Machine-learning estimates, not calculations

formula	space group	system	method	result
sapphire (Al2O3)	-	Co interstitial with one P atom in place of a host Al atom as its nearest neighbour	ML-estimated HSE06	binding energy (positive if they attract) (P_Al(+2) + Co_i(+2) → P_Al–Co_i(+4)) -1.36 eV
monoclinic HfO2	P21/c	N_i-Ni_i complex	ML-predicted HSE06	energy gain upon N_i(-3) + Ni_i(0) → N_i–Ni_i(-3) 0.75 eV